amorphous (SiO2)0.531(Ta2O5)0.235(SrO)0.235 / ML-DFT-r2SCAN (remark: a learned potential made the glass) / energy of formation -3.04 eV per atom
Hf2Zr10Ti18Ru3 in P3m1, (01-11) slab / ML-DFT-PBEsol / WF 3.58 eV
amorphous (SnO2)0.702(WO3)0.234(Ga2O3)0.064 / ML-r2SCAN+rVV10 (remark: a learned potential made the glass) / ρ 6.42 g/cm^3
TaCd8Mo3 in Fd-3m, (331) slab / ML-DFT-r2SCAN / E_surf 1.15 J/m2
Mg2SiO4 in Pnma, N_O defect / an ML model of the study of a defect (r2SCAN, against HSE06's band edges) (remark: further charges may be stable) / defect formation energy for a midgap Fermi level, minimized over the allowed atomic chemical potentials 2.12 eV
amorphous Si85Al5B6Mg4 oxide / ML-r2SCAN+rVV10 (remark: a learned potential made the glass) / formation energy E_f -2.95 eV per atom
amorphous Ni68Ta18P14 (at.%) / ML-DFT-r2SCAN (remark: a learned potential made the glass) / formation energy E_f -0.31 eV per atom
Ag3Bi4Pt2 in C2/m / ML-DFT-r2SCAN / plasma frequency ω_p 4.37 eV
Ti in P63/mmc, magnesium dissolved at low concentration / ML-DFT-r2SCAN / heat of solution with respect to the pure elemental solute 0.65 eV
Cs2In6Ge3Te14 in P-3m1, (10-12) surface, from the bulk band edges / ML-DFT-HSE06 / ionisation energy 5.31 eV
amorphous (HfO2)0.562(TiO2)0.315(Ta2O5)0.124 / ML-r2SCAN+rVV10 (remark: a learned potential made the glass) / ρ 7.69 g/cm^3
BiAsS3 in Pnma, (011) slab / ML-r2SCAN+rVV10 / ionisation energy 5.79 eV